C15 TmPt₂ / ML-r²SCAN / vm 2.4 km/s
Sr2LaGdO6 (P21/c) / ML-r²SCAN / F_vib(600 K) -111 meV atom⁻¹
Mn₂Au(110) [I4/mmm] grown on ZrB₁₂(111) [Fm3̄m] / ML-r2SCAN+rVV10 / Φ(film) − Φ(substrate) -1.5 eV
Gd2(ThN2)NBr (Cmmm) / ML-r²SCAN / largest on-site spin moment (sphere-integrated) 6.9 Bohr magnetons